formula, symmetry, method, predicted band-gap energy [eV]
Mg2GaSbSe2, Pmn21, ML-G0W0 with spin-orbit coupling, 1.9
Bi2O2(SeO3), C2, ML-HSE, 3.7
MgIn14Bi, Amm2, ML-HSE, 0.0
SrGe2O5, P-1, ML-DD-RSH-CAM with spin-orbit coupling, 6.1